Approximate values: calculated results with some random noise added.

Applied to vanadium migration by the interstitial mechanism in SnO (P4/nmm, tetragonal, charge +3) (remark: The search reached its limit of time before it had tried every likely hop, so a lower path is likelier than usual; r2SCAN's barrier changed by +0.93 eV from the smaller supercell to the larger, so it may not be converged in the cell's size; The lowest form's or the saddle's largest moves, in the smaller cell and then in HSE06, add up to over 0.8 Å, so HSE06's value is less sure), approximate hybrid DFT (HSE06) gives the 2D migration barrier in the (0 0 1) plane as 1.2 eV.
This section concerns C on N's site next to P on Si's site in Si2N2O (Cmc21), whose (+/0) thermodynamic transition level above the valence band edge in approximate DFT (r2SCAN) is 0.57 eV.
For the (0/-) thermodynamic transition level above the valence band edge for the B–Ga complex (B_Ga–Ga_As) in zincblende gallium(III) arsenide (remark: B_Ga–Ga_As can rearrange into a lower defect), the approximate hybrid DFT (HSE06) value is about 0.82 eV.
The approximate r2SCAN+rVV10 number for the unrelaxed work of separation W_sep of ML α-In2Se3 (octahedral In down) contacted by Mo(111) (remark: the sheet didn't stay whole) is 4.78 J/m².
Our approximate r2SCAN+rVV10 with HSE06 band edges estimate of the Ec(film) - Ec(substrate) for cubic Y2Ti2O7(110) on a tetragonal Ga2AsP(100) [zincblende (110)] substrate is about -0.90 eV.
Using approximate DFT (r2SCAN), we find that the 2D migration barrier in the (0 0 1) plane for Si hopping between interstitial positions in wurtzite aluminum nitride (P6_3mc, No. 186, neutral charge state) is about 0.86 eV.
Going by approximate r2SCAN (VASP, relaxed, k points: 4), the dopant segregation energy referenced to the bulk for the As-on-Si defect in atomic layer 2 (site 1, next to 4 Si atoms) of the Si/amorphous Ti0.50Si0.50 junction, sample 1 should be -0.62 eV.
Evaluating the metastable (2+/+) thermodynamic transition level below the conduction band edge for the N–vacancy complex (N_O–V_O) in monoclinic HZO (Pc, No. 7, ordered alloy) (remark: a level of N_O–v_O may be missing) with approximate hybrid DFT (HSE06) gives 4.8 eV.
Result for Se in place of N at the interface of AlN on GaN(0001) (2.85×10¹⁴ per cm²), approximate DFT (r2SCAN) level, ΔE_seg (AlN bulk → interface): about -0.9 eV.
System: B in place of Ge or Si at the interface of Si0.5Ge0.5 on Si(111) (1.95×10¹⁴ per cm²) (remark: the alloy is an ordered stand-in); functional: approximate hybrid DFT (HSE06); ΔE_seg (Si0.5Ge0.5 bulk → interface): about 0.1 eV.
When AlB2-type YSi2(10-10) on top of monoclinic Pt3Si(11-1) is treated with approximate r2SCAN+rVV10, the work of separation is 3.6 J/m².
The predicted Ev(bottom layer) - Ev(top layer) for the WS2/SbI3 vdW heterojunction (remark: this method failed a lab check: barrier for holes), using approximate r2SCAN+rVV10 with HSE06 band edges, is about -0.83 eV.
Evaluating the (3+/+) thermodynamic transition level above the valence band edge for the As–N complex (As_N–N_i) in alpha-gallium(III) nitride (remark: As_N–N_i(+3) has rearranged away from the named sites) with approximate hybrid DFT (HSE06) gives 0.91 eV.
In approximate hybrid DFT (HSE06), the migration barrier along [0 0 1] associated with P hopping between interstitial positions in rutile stannic oxide (P4_2/mnm, No. 136, 5+ charge state) (remark: r2SCAN's barrier changed by +0.60 eV from the smaller supercell to the larger, so it may not be converged in the cell's size) is about 0.95 eV.
